Surrogate-model predictions

Calculations on a nearest-neighbor pair of a Pd atom occupying a Si site and Be on the C site in 4H-SiC (P63mc) with surrogate HSE06 yield a binding energy, neutral complex from neutral partners of 2.19 eV.
With ML-estimated HSE06, we obtain for a nearest-neighbor pair of a fluorine interstitial and yttrium at a hafnium site in polar orthorhombic HfO2 (remark: shallow levels aren't counted) a depth of the 0/-1 level below the CBM of 4.9 eV.
With estimated HSE06, we obtain for a complex of Hf substituting for Zr and interstitial Na at nearest-neighbour separation in monoclinic ZrO2 a complex binding energy with E_F at mid-gap of 0.03 eV.
With surrogate HSE06, we obtain for a nearest-neighbor pair of a Hf_Al substitution and bromine substituting for oxygen in α-Al2O3 an energy lowering upon pairing, Br_O(-1) + Hf_Al(0) → Br_O–Hf_Al(-1) of 1.7 eV.